None of the values below was calculated or measured; each is a machine-learned estimate of what the named method would yield. Some random noise has been added.

[ML-predicted HSE06] The neutral complex binding energy for the 1NN complex of the Pt interstitial with a single Na interstitial in silicon is about 1.29 eV.
What does ML-predicted HSE06 give for the binding energy (drop in energy from two distant neutral defects to one neutral pair) of the nearest-neighbour configuration of the Pt interstitial and Ni at a site normally held by Ge in Ge (Fd-3m)? 1.5 eV.
For the binding energy of the added interstitial of the W interstitial bound to a complex of one vacancy and one P on adjoining lattice sites in germanium (remark: all defects neutral), ML-predicted HSE06 yields about 3.2 eV.
System: the Se_Ge substitutional defect paired with W at an interstitial site at nearest-neighbour distance in SiGe, ordered as zinc blende (the real alloy is random); functional: ML-predicted HSE06; pair dissociation energy (energy needed to split the neutral pair into isolated neutral defects): 0.6 eV.
